Properties predicted by machine learning for possibly hypothetical materials (not calculations)

Hf3Co3Te24Pt2 in Fmm2; ML-r²SCAN+rVV10; DOS at the Fermi level (SOC included) 0.283 per eV per atom